Surrogate-model predictions

orthorhombic CaAg(010) with an orthorhombic Fe$_{3}$C(010) overlayer was studied in ML-r²SCAN+rVV10, where its work of separation W$_{sep}$ equals 2.1 J m-2.
Within ML-r²SCAN+rVV10, Fm-3m ScSe(100) on I4/mmm Ba2ZrS4(001) (remark: this method failed a lab check: work of separation) is found to have a work of separation W$_{sep}$ of 0.7 J m-2.
Within ML-r²SCAN+rVV10, cubic Si(111) with a hexagonal Nb$_{2}$AlC(0001) overlayer (remark: this method failed a lab check: work of separation) is found to have a work of separation W$_{sep}$ of 3.8 J m-2.
P6/mmm TaB2(10-12) on P63/mmc Na3Sb(0001) was studied in ML-r²SCAN+rVV10 (remark: this method failed a lab check: work of separation), where its work of separation W$_{sep}$ equals 1.3 J m-2.
Within ML-r²SCAN+rVV10, P21/c HfO2(10-1) on P-3m1 CaCd2P2(10-11) is found to have a work of separation W$_{sep}$ of 1 J m-2.
γ-Mg$_{2}$GeO$_{4}$(111) with a P-Ti$_{3}$AlC(111) overlayer was studied in ML-r²SCAN+rVV10 (remark: this method failed a lab check: work of separation), where its work of separation W$_{sep}$ equals 3.7 J m-2.
Pm-3m LaAlO3(110) on P21/m ZrSe3(001) was studied in ML-r²SCAN+rVV10, where its work of separation W$_{sep}$ equals 0.5 J m-2.
W(110) on MoB2(10−14) (rhombohedral MoB2 structure) was studied in ML-r²SCAN+rVV10 (remark: this method has passed no lab check, and failed one on pairs that react), where its work of separation W$_{sep}$ equals 4.5 J m-2.
Within ML-r²SCAN+rVV10, cubic RuAl(111) with a CaF2-type NiSi$_{2}$(111) overlayer is found to have a work of separation W$_{sep}$ of 5.3 J m-2.
rhombohedral Sb(01$\bar{1}$5) with an α-Co$_{2}$Si(101) overlayer was studied in ML-r²SCAN+rVV10, where its work of separation W$_{sep}$ equals 2.2 J m-2.
zircon-type HfSiO$_{4}$(100) with a tetragonal MoSi$_{2}$(101) overlayer was studied in ML-r²SCAN+rVV10 (remark: this method failed a lab check: work of separation), where its work of separation W$_{sep}$ equals 1.1 J m-2.
P4/nmm AgLaOS(001) on R-3m Ba2NF(10-14) was studied in ML-r²SCAN+rVV10, where its work of separation W$_{sep}$ equals 1.6 J m-2.
P6/mmm LaCu2(0001) on P63/mmc BaAgP(11-20) was studied in ML-r²SCAN+rVV10 (remark: this method failed a lab check: work of separation), where its work of separation W$_{sep}$ equals 1.9 J m-2.
Within ML-r²SCAN+rVV10, orthorhombic AlO$_{2}$H(100) with a hexagonal InGaO$_{3}$(0001) overlayer is found to have a work of separation W$_{sep}$ of 0.7 J m-2.
Within ML-r²SCAN+rVV10, orthorhombic ScGe(010) with a cubic Ca(111) overlayer is found to have a work of separation W$_{sep}$ of 1.2 J m-2.
trigonal MgO$_{2}$H$_{2}$(0001) with a rhombohedral Bi$_{4}$Se$_{3}$(0001) overlayer was studied in ML-r²SCAN+rVV10 (remark: this method failed a lab check: work of separation), where its work of separation W$_{sep}$ equals 0.2 J m-2.